Estimates, from a fitted model

Columns: ML-estimated hardness [gigapascals]; ML-estimated formation enthalpy [eV/atom]; ML-estimated Debye temperature [K]; ML-estimated bulk modulus [GPa]
Re0.6Mo0.4B2 28.9 -0.45 747 337
Cr2AlN 6.0 -0.53 606 155
Al12S 2.69 -0.18 448 75
AlRu2O 10.0 -1.06 463 257
Hf1.4Ni2Sn1.6 7.5 -0.57 317 145
B2Co2Ru 11.1 -0.25 511 277
TmMnB4 22.2 -0.67 739 208
TbCo2Sn2 4.45 -0.42 301 101
TbMoRhC3 11.1 -0.32 424 198
Ti3N2 11.7 -1.59 656 224
Ni7Si6 8.3 -0.46 482 176
hexagonal Fe4GeC4 [#186] 11.7 0.12 550 192
Ce6Ca7Cl6O13 4.47 -3.46 356 80
DyFeB4 19.1 -0.62 726 204
Co0.08FeNi0.92 1.99 -0.07 429 172
scandium dioxide 10.4 -3.31 685 197